Machine-learning estimates, not calculations

Calculations on the 0 state of mobile interstitial In in 3C-SiC with ML-estimated r2SCAN yield a migration energy of 1.82 eV.
Calculations on Zn at a site normally held by Ga adjacent to Re on the Ga sublattice in wurtzite GaN in P63mc with estimated HSE06 yield a binding energy (positive if they attract) (Re_Ga(0) + Zn_Ga(-1) → Re_Ga–Zn_Ga(-1)) of 0.19 eV.
With ML-HSE06, we obtain for substitutional Cu on the Al sublattice paired with Nb on the Al site in α-Al2O3 a reaction energy gain for Cu_Al(-2) + Nb_Al(0) → Cu_Al–Nb_Al(-2) of 0.34 eV.
With ML-estimated HSE06, we obtain for B occupying one Hf site and an interstitial K atom on neighbouring sites in monoclinic HfO2 in P21/c a pair binding energy at total charge -1 of 1.72 eV.
With estimated HSE06, we obtain for a nearest-neighbor pair of a Li atom at an interstitial site and interstitial C in diamond cubic Si (remark: shallow levels aren't counted) a +1/0 thermodynamic level (from VBM) of 0.52 eV.
Calculations on a complex of a Zn atom occupying a C site and a H atom at an interstitial site in diamond with ML-HSE06 (remark: shallow levels aren't counted) yield a E(+1/0) − E_VBM of 0.71 eV.
With ML-estimated HSE06, we obtain for the nearest-neighbour pair of the Be_Ga substitutional defect and the W_Ga substitutional defect in β-Ga2O3 a pair binding energy at total charge 0 of 0.51 eV.
Calculations on Na on Zr's site next to interstitial Ni in monoclinic ZrO2 with ML-HSE06 (remark: shallow levels aren't counted) yield a +2/+1 level relative to the VBM of 0.94 eV.